Values estimated by a neural network for possibly hypothetical materials (not first-principles results).

| Formula | Symmetry | Case | Theory | Remark | Result |
|---|---|---|---|---|---|
| ZnSe/ZnS0.5Te0.5 on GaAs(001) | - | - | ML-HSE06 with spin–orbit coupling | this method failed a lab check | hole barrier from the first layer into the second -0.55 eV |
| SrZrxTi1−xO3 (x = 0.5)–KxAg1−xNbO3 (x = 0.5) heterointerface, (001) orientation, at the in-plane lattice constant of Sr0.5Pb0.5TiO3 | - | - | an ML model of a dielectric-dependent hybrid with spin–orbit coupling | this method failed a lab check | hole barrier from the first layer into the second -0.66 eV |
| As3Pt4Ge13 | Pm-3n | (211) surface | ML-r²SCAN | - | surface energy 0.76 J/m2 |
| amorphous Si44Nb28Ba28 oxide | - | - | ML-r2SCAN with HSE06's shift | a learned potential made the glass; this method failed a lab check | estimated Tauc gap 4.71 eV |
| tellurium (Te) | Fm-3m, cubic | (100) surface plane | ML-RPBE | - | adsorption energy of H by RPBE 0.51 eV |
| ScYS3 | Fddd, orthorhombic | S vacancy | ML-HSE06 | further charges may be stable | transition level above valence band (0/-1) 2.51 eV |
| InxGa1−xAs (x = 0.25)–GaAs1−xPx (x = 0.6875) heterointerface, (001) orientation, at the in-plane lattice constant of Al0.5Ga0.5Sb | - | - | ML-HSE06 with spin–orbit coupling | this method failed a lab check | electron barrier from the first layer into the second 0.27 eV |
| ZrB12/6H-SiC(0001) contact | - | - | ML-r²SCAN | - | interface energy 1.35 J/m² |
| AlAs(100) [F-43m]/MgTe2(100) [Pa-3] heterostructure | - | - | ML-r2SCAN+rVV10 with HSE06 band edges | - | valence offset (film less substrate) -0.37 eV |
| yttrium orthoniobate (YNbO4) | C2/c, monoclinic | (110) surface plane, from the bulk band edges | ML-HSE06 | - | ionization energy 6.33 eV |
| glassy S0.89Se0.08Ge0.03 | - | - | ML-r2SCAN+rVV10 | a learned potential made the glass | formation energy 0.04 eV/atom |
| YAgMgTe3 | P21/m | - | ML-r2SCAN and r2SCAN+rVV10 | - | static dielectric constant 17.9 |
| AlxGa1−xAs (x = 0.6875)–ZnS1−xSex (x = 0.375) heterointerface, (001) orientation, at the in-plane lattice constant of GaAs | - | - | ML-HSE06 with spin–orbit coupling | this method failed a lab check | electron barrier from the first layer into the second -0.22 eV |
| PdHf | Cmcm, orthorhombic | (041) surface plane | ML-r²SCAN | - | work function 4.02 eV |
| AgPdAl | Imma | (100) surface | ML-r²SCAN | - | work function 4.49 eV |
| Sr2Y3Si2O8F5 | Pba2 | (100) surface, from the bulk band edges | ML-r²SCAN | - | ionization energy 6.78 eV |